Estimates, from a fitted model

Columns: ML-estimated formation enthalpy [eV/atom]; ML-estimated thermal conductivity [W/(m K)]; ML-estimated Debye temperature Θ_D [K]
Ce2STe2 = -1.95, 1.01, 202
Fe2.4288Sr0.2112GeTe2 = -0.26, 1.97, 229
SeNCl3 = -0.11, 1.07, 152
Ga2SiS5 = -0.95, 2.50, 310
MoRb3N3 = -0.46, 1.71, 208
Hg2CeGeO6 = -1.86, 1.88, 268
Mg3Er = -0.10, 43.7, 311
Sn4Ta = -0.10, 10.5, 211
Ga2In5Mg2Nd = -0.32, 20.6, 213
MgH2SeO5 = -1.51, 2.73, 440
ErNbO4 = -3.46, 2.92, 432
BaAsSe3 = -1.08, 0.69, 178
Al6GdV6 = -0.32, 12.7, 501
DyNdO3 = -3.81, 2.12, 400
Fe2HfGe = -0.41, 10.8, 427
Rh3Re7 = -0.17, 49.4, 431
rubidium copper trifluoride = -2.39, 2.03, 303
Al3Fe = -0.28, 6.9, 572
Er2(WO4)3 = -2.75, 2.41, 298
tellurium disulfide [P41212] = -0.02, 1.70, 176
SnMnTm2Cs2F12 = -3.47, 0.88, 234
BiInO2F2 = -2.07, 1.60, 302
CuC3 = 0.52, 22.2, 491
Ir5Al3 = -0.68, 27.4, 349
MoV3Na3O12 = -2.31, 1.87, 370
RuGaCs6F13 = -2.84, 0.71, 196
Nd0.06Gd0.94CoO2.968 = -2.61, 4.49, 477
rubidium dibromoiodate = -1.12, 0.500, 108
Sc5Rh2 = -0.68, 2.24, 247
Mo8O15 = -2.02, 20.5, 597
As2Cl12Ni = -0.72, 1.37, 169
Ti4Ba4Ge3C3 = -0.51, 2.35, 277